Surrogate-model predictions

compound, symmetry, case, method, remark, transition level above valence band (0/-2) [eV]
monoclinic HfO2, P21/c, interstitial F next to interstitial Li, ML-predicted HSE06, shallow levels aren't counted, 5.68